1. SrxCa1−xSnO3 (x = 0.5)–SrSnxTi1−xO3 (x = 0.5) heterointerface, coherently strained to (001)-oriented Ba0.5Pb0.5Hf0.25Ti0.75O3: an ML model of a dielectric-dependent hybrid with spin–orbit coupling (remark: this method failed a lab check) E_v(Sr0.5Ca0.5SnO3) - E_v(SrSn0.5Ti0.5O3) -0.46 eV
2. amorphous Si63Sr37 oxynitride with 37% N: ML-r2SCAN (remark: a learned potential made the glass) estimated band gap including tail states 3.19 eV
3. tetragonal zirconia(100) with a monoclinic tantalum ditelluride (20-1) overlayer, lattice match 2: ML-r²SCAN+rVV10 with HSE06 band edges (remark: this method failed a lab check) n-SBH 3.76 eV
4. I41/a NbO2(100) on P3121 GeO2(10-10): ML-r²SCAN+rVV10 with HSE06 band edges E_v(NbO2) - E_v(GeO2) 3.76 eV
5. interface between Pt3Sn(111) and SnO2-ended cubic perovskite-structured barium stannate (001): ML-r²SCAN+rVV10 (remark: this method failed a lab check) ideal work of separation 1.60 J m⁻²
6. glassy Ga–Se (19 at.% Ga and 81 at.% Se): an ML model of a learned potential volumetric mass density 4.33 g/cm3
7. tetragonal CuAu(110)/cubic titanium nitride (100): ML-r²SCAN+rVV10 (remark: this method failed a lab check) ideal work of separation 1.69 J m⁻²
8. Ge1 O6 Si2(110) slab (C2/c, #15): ML-r²SCAN+rVV10 E_vac − E_VBM 8.02 eV